# Learned estimates of DFT results for possibly hypothetical materials (not simulated directly)

compound & symmetry & method & electron-phonon resistivity at 300 K [μΩ-cm] \\
\hline
Mg$_4$Ta$_3$Si$_5$Ni$_9$ & I$\bar{4}$2m, no. 121 & ML-r²SCAN & 71 \\
WGa$_2$ & I4/mmm, no. 139 & ML-PBEsol+SOC & 26.4 \\
MgCoNi$_2$C & P4/mmm, no. 123 & ML-r²SCAN & 28.0 \\
Y$_2$MnBBi & Cmce, no. 64 & ML-r²SCAN & 82 \\
Ba2Ir3AuSn4 & P-4m2 & ML-r²SCAN & 58 \\
Cu3Sn & Imm2 & ML-r²SCAN & 6.8 \\
Hf$_2$Ni$_4$P$_7$Rh$_8$ & P4/mmm, no. 123 & ML-r²SCAN & 64 \\
La$_3$NTe & Pnma, no. 62 & ML-GGA-PBEsol & 137 \\
LaMg & Fm-3m & ML-GGA-PBEsol & 61 \\
Zr$_2$Pd$_3$Pt & P4mm, no. 99 & ML-r²SCAN & 11.5 \\
Na3Ir4Ge4 & I-43m & ML-r²SCAN & 111 \\
MgBe4Al & P-6m2 & ML-r²SCAN & 8.6 \\
Zr$_6$Co$_5$Ni & Immm, no. 71 & ML-r²SCAN & 28.4 \\
ZrAu$_4$ & Imma, no. 74 & ML-r²SCAN & 27.0 \\
Ir$_4$WO$_{13}$ & P2$_1$/c, no. 14 & ML-r²SCAN & 33.9 \\
Th$_2$B & R$\bar{3}$m, no. 166 & ML-r²SCAN & 47 \\
CaNiSn$_2$ & P2$_1$/m, no. 11 & ML-r²SCAN & 23.2 \\
YNiGe3 & Cmmm & ML-r²SCAN & 29.0 \\
Zr3Sc6Zn5Pd10 & Amm2 & ML-r²SCAN & 67 \\
BaScGe & P4/nmm, no. 129 & ML-PBEsol+SOC & 117 \\
Zr$_5$MgSb$_3$ & R$\bar{3}$m, no. 166 & ML-r²SCAN & 55 \\
Al$_5$Bi$_3$As$_2$ & P4$_2$/mnm, no. 136 & ML-r²SCAN & 47 \\
YSn$_2$Sb$_2$RuPt$_4$ & P$\bar{6}$m2, no. 187 & ML-r²SCAN & 31.0 \\
Sr$_2$La$_2$GaSnAu$_3$ & Amm2, no. 38 & ML-r²SCAN & 85 \\
KCr$_{22}$S$_{36}$ & F$\bar{4}$3m, no. 216 & ML-GGA-PBEsol & 252 \\
Ag$_2$Br$_3$ & R$\bar{3}$c, no. 167 & ML-PBEsol+SOC & 108 \\
SMn$_2$B$_4$ & Immm, no. 71 & ML-GGA-PBEsol & 29.1 \\
Ho2Hg3Pb3 & Pmmm & ML-r²SCAN & 27.7 \\
Pr3Y14Hf2Al3Pd3 & I4/mmm & ML-r²SCAN & 182 \\
NbRh$_2$ & P6/mmm, no. 191 & ML-r²SCAN & 26.2 \\
Ni$_2$B$_3$ & P6$_3$/mmc, no. 194 & ML-GGA-PBEsol & 14.7 \\
Na$_2$CaMgGe$_4$B$_4$ & C2/m, no. 12 & ML-r²SCAN & 35.5 \\